Rough figures, taken from calculations and perturbed at random.

Turning to I4_1/amd Sn(100) deposited on Fm-3m GeTe(110) (remark: this method failed a lab check: work of separation), the approximate r2SCAN+rVV10 work of interfacial separation amounts to 0.46 J/m^2.
Approximate r²SCAN | a film of largely disordered Al3Be on a-ZrO2, with 4.5 interfacial O atoms per nm² (remark: a learned potential made the glass) | unrelaxed work of adhesion | about 3.2 J/m^2
Q: What is the approximate r²SCAN GB segregation free energy for Ni in Ru at 700 K? A: about -0.08 eV.
Next is F on O's site next to F on O's site in α-quartz GeO2 (P3121), where approximate HSE puts the metastable charge-state transition level (+/2+) under the CBM at 2.1 eV.
Entry for the oxygen-silicon pair (O_N–Si_Al) in wurtzite aluminium nitride (#186): approximate HSE E_bind for neutral defects (positive means attraction) = about 1.9 eV.
What does approximate r²SCAN give for the lowest obtained energy ΔE_min at 3.96 Å defect spacing and charge -1, measured from the closest-pair configuration of the oxygen-tantalum pair (O_S–Ta_W) in tungstenite (tungsten(IV) sulfide) (#194)? about 0.03 eV.
Evaluating the E_bind for H_i^• + O_i^× -> (H_i–O_i)^• (positive means attraction) for interstitial H next to interstitial O in α-Al2O3 (R-3c) with approximate r²SCAN gives 0.3 eV.
The migration energy (Em) parallel to [0 0 1] for diffusion of interstitial cobalt in orthorhombic disilicon dinitride oxide (#36, charge state 0, unpaired electrons: 1), according to approximate r²SCAN, is about 0.16 eV.
Within approximate r2SCAN with HSE06 band edges, the electron barrier height for Ir2Si on InAlAs2(001) (remark: this method failed its lab check) comes to about 1.07 eV.
The approximate r²SCAN data give the charge-state transition level (−/0) referenced to the VBM for an aluminum vacancy defect (Vac_Al) in zinc-blende aluminium arsenide (#216) (remark: v_Al can rearrange into a lower defect) as about 0.90 eV.
The table lists the approximate r²SCAN solute-vacancy binding energy (positive = attractive) for Vac_Ir-mediated Pd_Ir diffusion in fcc iridium (#225) as about 0.1 eV.
For a SrHfO3/NaTaO3 heterostructure on a (001) BaTi0.75Ge0.25O3 substrate (remark: this method failed a lab check: barrier for electrons), the barrier height for electrons going from the first layer to the second layer expected from approximate dielectric-dependent hybrid + spin-orbit coupling is -2.3 eV.
